ML-RPBE predicts that a (041) slab of ScFe2CP in Cmcm, No. 63 has an E_ads of CO (RPBE) of -1.74 eV.